These calculated values have been blurred a little, so none is exact

Within approximate r2SCAN, Co on interstitial sites with charge +3 in In2O3 [Ia-3] (bixbyite) (remark: At the highest saddle the closed shell isn't the lowest electronic state; If the spin changes on the way, to 2 unpaired electrons, the barrier in r2SCAN in the smaller cell could be as low as 1.27 eV; If the spin changes on the way, to 4 unpaired electrons, the barrier in r2SCAN could be as low as 1.04 eV; If the spin changes on the way, to 4 unpaired electrons, the barrier in HSE06 could be as low as 0.83 eV) is found to have a kinetic barrier to long-range diffusion (in all three dimensions) of 2.18 eV. The first-neighbour pair formed by Hf substituting for Al and one C atom in place of a host O atom in α-Al2O3 [R-3c] was studied in approximate HSE06 (remark: C_O–Hf_Al(-3) has rearranged away from the named sites; the host may rearrange around C_O–Hf_Al(-3); some electrons of Hf_Al(-2) may be the host's own), where its binding energy (positive if they attract) (Fermi level at the conduction band's bottom) equals -0.05 eV. Within approximate HSE06, a nearest-neighbor pair of interstitial Ga and a Sc atom occupying a Ga site in wurtzite GaN (remark: the host may rearrange around Sc_Ga–Ga_i(-1)) is found to have a pair binding energy (Sc_Ga(0) + Ga_i(+1) + 2 e⁻ → Sc_Ga–Ga_i(-1)) of 1.08 eV. Within approximate HSE06, Mg in place of one Al atom paired with a N atom occupying an O site in rhombohedral LaAlO3 is found to have a thermodynamic charge transition level (+3/+2) from the valence band of 1.17 eV. Within approximate HSE06, the V_O defect next to C occupying one O site in monoclinic ZrO2 (remark: C_O–v_O(+8) is lower with its parts further apart; the host may rearrange around C_O–v_O(+8); C_O–v_O(+8) may not be converged; C_O(+6) may not be converged) is found to have a binding energy (positive if they attract) (Fermi level at the host's own trapped hole's level) of -2.34 eV. Within approximate HSE06, N substituting for Si next to a N atom at an interstitial site in silicon is found to have a binding energy of the neutral pair of 2.4 eV. Ti on Hf's site next to a vacancy of O in monoclinic HfO2 was studied in approximate HSE06, where its equilibrium binding energy at mid-gap equals 0.54 eV. Within approximate HSE06, N on O's site next to Zn on Ga's site in β-Ga2O3 [C2/m] is found to have a transition level for +3/+2 relative to the VBM of 1.06 eV. Within approximate HSE06, Y occupying one Hf site and a vacant O site on neighbouring sites in HfZrO4 [Pc] (an ordered alloy) is found to have a binding energy (positive if they attract) (Fermi level at the conduction band's bottom) of -0.38 eV. Within approximate HSE06, substitutional Al on the Zn site directly beside the N_Se substitutional defect in zinc-blende ZnSe is found to have a neutral binding energy of 3.79 eV. The Au interstitial in charge state +1 in WS2 [P63/mmc] (bulk 2H) was studied in approximate HSE06 (remark: r2SCAN's barrier changed by -0.10 eV from the smaller supercell to the larger, so it may not be converged in the cell's size), where its energy barrier for diffusion (excluding formation) (within the (0 0 1) plane) equals 0.46 eV. The Na_Zn-S_O complex in wurtzite ZnO was studied in approximate HSE06 (remark: a level of Na_Zn may be missing), where its binding energy with pair and constituents neutral equals 0.16 eV. A Cl_C substitution next to Ga in place of one Si atom in 4H-SiC was studied in approximate HSE06, where its binding energy (positive if they attract) (Cl_C(+2) + Ga_Si(-1) → Cl_C–Ga_Si(+1)) equals 1.24 eV. Within approximate HSE06, the Sb_Si-V_Si pair in zinc-blende SiGe (an ordered alloy) (remark: Sb_Si–v_Si(-1) can rearrange into a lower defect; Sb_Si–v_Si can rearrange into a lower defect) is found to have a binding energy of the -1 complex of 0.87 eV. A complex of a single Y atom replacing Al and Si at a site normally held by Al at nearest-neighbour separation in wurtzite AlN was studied in approximate HSE06, where its complex binding energy for total charge -1 equals 0.72 eV. Within approximate HSE06, hafnium at an indium site paired with a fluorine atom at an interstitial site in crystalline InGaZnO4, with Ga and Zn ordered in rows (remark: Hf_In–F_i can rearrange into a lower defect; F_i can rearrange into a lower defect) is found to have a binding energy of the 0 complex of 0.64 eV.